Machine-learning estimates, not calculations

| compound | theory | remark | work of separation W$_{sep}$ [J/m2] |
|---|---|---|---|
| cubic NaBr (100) on monoclinic SrBi$_{2}$O$_{4}$ (100) | ML-estimated r²SCAN+rVV10 | - | 0.28 |
| hexagonal NbB$_{2}$ (10-11) on TaN (11-20) (P-62m) | ML-estimated r²SCAN+rVV10 | - | 2.33 |
| rhombohedral MoS$_{2}$ (0001) on rhombohedral RbSmO$_{2}$ (0001) | ML-estimated r²SCAN+rVV10 | - | 0.31 |
| BaNiO3(10-10) [P63/mmc] covered by CaMgC2O6(10-11) [R-3] | ML-estimated r²SCAN+rVV10 | - | 0.93 |
| tetragonal VNi$_{3}$ (112) on B2 SmRh (110) | ML-estimated r²SCAN+rVV10 | - | 3.56 |
| cubic ScPt$_{3}$ (111) on cubic ZnS (110) | ML-estimated r²SCAN+rVV10 | this method failed a lab check: work of separation | 1.45 |
| cubic ErSb (100) on cubic PbS (110) | ML-estimated r²SCAN+rVV10 | this method failed a lab check: work of separation | 0.72 |
| tetragonal CoPt (001) on tetragonal Sn (110) | ML-estimated r²SCAN+rVV10 | - | 3.1 |
| orthorhombic HfSi (001) on polar orthorhombic ZrO$_{2}$ (100) | ML-estimated r²SCAN+rVV10 | this method failed a lab check: work of separation | 1.91 |
| R-3m RbDyO2(0001) on P-3m1 La2O2S(0001) | ML-estimated r²SCAN+rVV10 | - | 0.24 |
| fcc Cu (100) on C49 ZrSi$_{2}$ (010) | ML-estimated r²SCAN+rVV10 | - | 4.19 |
| rutile-type IrO$_{2}$ (110) on rhombohedral KLaTe$_{2}$ (01-12) | ML-estimated r²SCAN+rVV10 | this method failed a lab check: work of separation | 1.87 |
| I4/mmm NbGa3(001) on I4/mmm Ca4Bi2O(001) | ML-estimated r²SCAN+rVV10 | this method failed a lab check: work of separation | 1.01 |
| B2 TmTl (110) on trigonal SrMg$_{2}$As$_{2}$ (0001) | ML-estimated r²SCAN+rVV10 | this method failed a lab check: work of separation | 1.21 |
| anti-ThCr2Si2-type Gd$_{2}$BiO$_{2}$ (001) on rhombohedral KErS$_{2}$ (10-11) | ML-estimated r²SCAN+rVV10 | this method failed a lab check: work of separation | 1.46 |
| cubic RuAl (110) on tetragonal CoGa$_{3}$ (001) | ML-estimated r²SCAN+rVV10 | - | 3.38 |